Machine-learning estimates, not calculations

## Pbcn Mo2C(010) on Pm-3m NbRh3(100)
ML-estimated r2SCAN+rVV10 results
work of separation W_sep: 4.9 J/m2

## lanthanum monoselenide (100) on beryllium oxide (10-10)
ML-estimated r2SCAN+rVV10 results
remark: this method failed a lab check: work of separation
work of separation W_sep: 1.2 J/m2

## Ba(110) on BaWO4(101) (scheelite structure)
ML-estimated r2SCAN+rVV10 results
remark: this method failed a lab check: a work of adhesion's change between two substrates
work of separation W_sep: 0.7 J/m2

## niobium tetratelluride (100) on cubic zirconia(111)
ML-estimated r2SCAN+rVV10 results
remark: this method failed a lab check: work of separation
work of separation W_sep: 0.3 J/m2

## actinium oxychloride (001) on CaIn₂P₂(10-10)
ML-estimated r2SCAN+rVV10 results
work of separation W_sep: 0.2 J/m2

## niobium monoboride (111) on Zr₅Te₆(10-10)
ML-estimated r2SCAN+rVV10 results
work of separation W_sep: 2.5 J/m2

## niobium(100) on yttrium sesquicarbide (110)
ML-estimated r2SCAN+rVV10 results
work of separation W_sep: 3.3 J/m2

## tetragonal molybdenum dioxide (100) on arsenic pentoxide (101)
ML-estimated r2SCAN+rVV10 results
remark: this method failed a lab check: work of separation
work of separation W_sep: 1.1 J/m2

## R-3c Al2O3(0001) on P42/mnm ZnF2(101)
ML-estimated r2SCAN+rVV10 results
work of separation W_sep: 1.2 J/m2

## palladium(100) on lanthanum phosphide (100)
ML-estimated r2SCAN+rVV10 results
remark: this method failed a lab check: work of separation
work of separation W_sep: 2.9 J/m2

## pentamolybdenum trisilicide (100) on MgAu(110)
ML-estimated r2SCAN+rVV10 results
work of separation W_sep: 2.7 J/m2

## pentavanadium trisilicide (100) on AgLaOS(001)
ML-estimated r2SCAN+rVV10 results
remark: this method failed a lab check: work of separation
work of separation W_sep: 2.9 J/m2